Surrogate-model predictions

* 4H-SiC, Na-on-Si substitution adjacent to the N interstitial: ML-HSE06 (remark: shallow levels aren't counted) (-2/-3) level measured from the valence band maximum 3 eV